# Learned estimates of DFT results for materials that may not exist (not first-principles results)

Crystal; Space group; Functional; Plasma frequency [eV]
Y2TaAl9; P4/mmm; ML-r2SCAN; 4.56
LiO3; Im-3m; ML-r2SCAN+rVV10; 2.36